A fitted model's guesses (not simulated directly)

crystal; space group; case; method; occupied surface-state energy relative to the VBM [eV]
ZnO; P42/mnm; (001) surface; ML-DFT-r2SCAN; 0.255
CaS2O7; P-1; (101) surface plane; ML-DFT-r2SCAN; 0.59
Sr2LaSbO6; P21/c; (010) surface plane; ML-DFT-r2SCAN; 0.422
FeB2Au3F18; P-1; (101) surface plane; ML-r2SCAN+U+rVV10; 0.470
strontium chromium tantalum oxide Sr2CrTaO6; P21/c; (010) surface plane; ML-r2SCAN+U; 0.543
La6BTe6N3; Cmcm; (010) surface; ML-DFT-r2SCAN; 0.371
gallium tantalum oxide GaTaO4; Pc; (011) surface plane; ML-DFT-r2SCAN; 0.427
rubidium yttrium oxide RbY3O5; P4/mmm; (112) surface plane; ML-DFT-r2SCAN; 0.273
TlWOCl4; C2/m; (110) surface; ML-r2SCAN+U; 0.207
AgTlO2; R-3m; (01-12) surface; ML-DFT-r2SCAN; 0.155
DyCuO2; P212121; (010) surface; ML-DFT-r2SCAN; 0.286
TiGeO4; Cmmm; (010) surface plane; ML-r2SCAN+U; 0.195